Machine-learning estimates, not calculations

According to ML-predicted HSE06, a nearest-neighbor C$_\text{N}$–La$_\text{B}$ pair in hexagonal BN has a binding energy of the complex for (C$_\text{N}$–La$_\text{B}$)$^{+3}$ from C$_\text{N}^{+1}$ + La$_\text{B}^{+2}$ (> 0 is attractive) of 1.96 eV.
According to ML-predicted HSE06, a nearest-neighbor Li$_\text{Al}$–V$_\text{Al}$ pair in alpha-Al$_{2}$O$_{3}$ has a binding energy of the complex for (Li$_\text{Al}$–V$_\text{Al}$)$^{-4}$ from Li$_\text{Al}^{-2}$ + V$_\text{Al}^{-2}$ (> 0 is attractive) of -0.89 eV.
At the ML-predicted HSE06 level, a nearest-neighbor Mn$_\text{Zn}$–V$_\text{In}$ pair in ZnGaInO$_{4}$ [P2/m] (chemically ordered alloy) shows a binding energy of the complex for (Mn$_\text{Zn}$–V$_\text{In}$)$^{-3}$ from Mn$_\text{Zn}^{0}$ + V$_\text{In}^{-3}$ (> 0 is attractive) of -0.04 eV.
According to estimated HSE06, a nearest-neighbor Sb$_\text{Si}$–Sc$_\text{Si}$ pair in 4H-SiC has a binding energy of the complex for (Sb$_\text{Si}$–Sc$_\text{Si}$)$^{0}$ from Sb$_\text{Si}^{+1}$ + Sc$_\text{Si}^{-1}$ (> 0 is attractive) of 0.34 eV.
At the ML-estimated HSE06 level, a nearest-neighbor Be$_\text{i}$–Be$_\text{i}$ pair in fluorite CeO$_{2}$ shows a binding energy of the complex for (Be$_\text{i}$–Be$_\text{i}$)$^{+2}$ from Be$_\text{i}^{0}$ + Be$_\text{i}^{+2}$ (> 0 is attractive) of 0.77 eV.
At the ML-HSE06 level, a nearest-neighbor N$_\text{S}$–O$_\text{S}$ pair in zincblende ZnS shows a binding energy of the complex for (N$_\text{S}$–O$_\text{S}$)$^{+1}$ from N$_\text{S}^{0}$ + O$_\text{S}^{+1}$ (> 0 is attractive) of 0.56 eV.
According to surrogate HSE06, Be on La's site next to P on O's site in hexagonal La2O3 [P-3m1] has a binding energy of the complex for neutral pair from neutral constituents (> 0 is attractive) of 3.26 eV.
According to ML-estimated HSE06, a nearest-neighbor Li$_\text{In}$–F$_\text{i}$ pair in bixbyite In$_{2}$O$_{3}$ [Ia$\bar{3}$] has a binding energy of the complex for (Li$_\text{In}$–F$_\text{i}$)$^{+1}$ from Li$_\text{In}^{+1}$ + F$_\text{i}^{0}$ (> 0 is attractive) of 1.18 eV.
At the surrogate HSE06 level, a nearest-neighbor Ga$_\text{Al}$–Ta$_\text{Al}$ pair in wurtzite AlN [P6$_{3}$mc] shows a binding energy of the complex for (Ga$_\text{Al}$–Ta$_\text{Al}$)$^{+1}$ from Ga$_\text{Al}^{0}$ + Ta$_\text{Al}^{+1}$ (> 0 is attractive) of 0.03 eV.
At the ML-predicted HSE06 level, Pt on Si's site next to interstitial Si in diamond cubic Si [Fd-3m] shows a binding energy of the complex for (Pt$_\text{Si}$–Si$_\text{i}$)$^{+1}$ from Pt$_\text{Si}^{0}$ + Si$_\text{i}^{+1}$ (> 0 is attractive) of 2.32 eV.
According to ML-predicted HSE06, a nearest-neighbor Hf$_\text{Ga}$–Hf$_\text{Ga}$ pair in beta-Ga$_{2}$O$_{3}$ [C2/m] has a binding energy of the complex for Fermi level in the middle of the gap (> 0 is attractive) of -0.32 eV.
At the ML-HSE06 level, a nearest-neighbor F$_\text{O}$–Ge$_\text{Zn}$ pair in wurtzite ZnO [P6$_{3}$mc] shows a binding energy of the complex for (F$_\text{O}$–Ge$_\text{Zn}$)$^{+1}$ from F$_\text{O}^{+1}$ + Ge$_\text{Zn}^{0}$ (> 0 is attractive) of 0.48 eV.